- monoclinic CdNa4P2 (No. 11): ML-r²SCAN+rVV10 volume 23.7 A^3/atom